Rough figures, taken from calculations and perturbed at random.

For reference, the approximate HSE06 + spin-orbit coupling ΔΦBn for sample 2 of the contact of amorphous Ti0.33Si0.67 on silicon with Si replaced by In at plane 3, site 1 (4 Si neighbours) is about 0.37 eV.
Our approximate r2SCAN (VASP, relaxed, spin orbit: False) estimate of the ΔΦBn for In for Si in plane 2 (site 4, with 1 Ti and 4 Si as neighbours) at a contact of amorphous Ti0.50Si0.50 on Si, sample 4 is about 0.1 eV.
Note on Ga for Si in plane 4 (site 1, with 4 Si as neighbours) at a contact of amorphous Ti0.33Si0.67 on Si, sample 1: ΔΦBn with approximate r2SCAN (VASP, unrelaxed, k points: 4) is about 0.57 eV.
According to approximate r2SCAN (VASP, unrelaxed, k points: 4, spin orbit: False), the ΔΦBn for a substitutional tin impurity at the amorphous-Ti0.62Si0.38-on-Si contact (sample 2, atomic plane 1, Si site 1, first shell of 2 Ti and 5 Si) equals -0.1 eV.
The approximate r2SCAN (VASP, relaxed) prediction for the ΔΦBn of C in a void of the film (site 2, with no as neighbours) at a contact of amorphous Ti0.50(Si,Ge)0.50 on Si0.5Ge0.5, sample 21 is about 0.1 eV.
Property: ΔΦBn; system: a substitutional boron impurity at the amorphous-Ti0.50Si0.50-on-Si contact (sample 26, atomic plane 2, Si site 2, first shell of 1 Ti and 4 Si); approximate HSE06 + spin-orbit coupling value: 0.25 eV.
Our approximate HSE06 (VASP, unrelaxed) estimate of the ΔΦBn for Al for Si in plane 5 (site 3, with 4 Si as neighbours) at a contact of amorphous Ti0.50Si0.50 on Si, wide sample 3 is 0.59 eV.
If approximate r2SCAN (VASP, relaxed) is used for Ga substituting for Ge in plane 1 at the interface of amorphous Ti0.33(Si,Ge)0.67 on Si0.5Ge0.5 (site 1, with 1 Ti, 2 Ge and 2 Si neighbors, sample 4), the resulting ΔΦBn is 0.20 eV.
